Calculated results with some random noise added

We ran approximate DFT-r2SCAN on Ar_i migration in diamond-cubic Ge (charge state 0) and found that its 3D migration barrier is 0.77 eV.

We ran approximate DFT-HSE06 on O_i in beta-Ga2O3 and found that its charge-state transition level (+1/0) referenced to the VBM is 1.45 eV.

When an O_i-O_i pair in alpha-Al2O3 (space group R-3c) is calculated with approximate DFT-HSE06, the charge-state transition level (+2/+1) under the CBM is 6.65 eV.

We ran approximate DFT-HSE06 on an Al_Si-C_i pair in 4H-SiC (space group P63mc) and found that its complex binding energy (positive means attraction) for (Al_Si–C_i)[-1] from Al_Si[-1] + C_i[0] is 0.48 eV.

We ran approximate DFT-HSE06 on Mg_In in bixbyite In2O3 and found that its acceptor ionization energy (0/-1) is 0.73 eV.

We ran approximate DFT-HSE06 on a Ga_Si-Na_i pair in alpha-quartz SiO2 (space group P3221) (remark: the host may rearrange around Ga_Si–Na_i(-2); Ga_Si–Na_i(-2) may not be converged; some electrons of Ga_Si–Na_i(-2) may be the host's own) and found that its charge-state transition level (0/-2) referenced to the VBM is 7.22 eV.

We ran approximate DFT-HSE06 on interstitial N next to interstitial N in monoclinic HfO2 (space group P21/c) (remark: N_i can rearrange into a lower defect) and found that its complex binding energy (positive means attraction) for (N_i–N_i)[+4] from N_i[+2] + N_i[+2] is -0.06 eV.

We ran approximate DFT-HSE06 on an In_Si-Se_Si pair in diamond cubic Si and found that its complex binding energy (positive means attraction) for neutral defects is 1.93 eV.